Machine-learning estimates, not calculations

Within ML-r2SCAN+rVV10, P6<sub>3</sub>/mmc Be(10-11)/P4/nmm BaZrN<sub>2</sub>(001) (remark: this method failed a lab check: work of separation) is found to have a work per unit area to separate the interface into two free surfaces of 1.01 J/m2. Within ML-r2SCAN+rVV10, Fm-3m Ba<sub>2</sub>MgWO<sub>6</sub>(100)/Cmcm Sr<sub>3</sub>Sn<sub>2</sub>O<sub>7</sub>(100) is found to have a work per unit area to separate the interface into two free surfaces of 2.68 J/m2. Within ML-r2SCAN+rVV10, P4/mmm CuAu(001) on Cmcm Sr3Sn2O7(100) (remark: this method failed a lab check: work of separation) is found to have a work per unit area to separate the interface into two free surfaces of 1.18 J/m2. Within ML-r2SCAN+rVV10, Cmcm ZrGe<sub>2</sub>(010)/Pnma Ni<sub>2</sub>Si(001) is found to have a work per unit area to separate the interface into two free surfaces of 3.54 J/m2.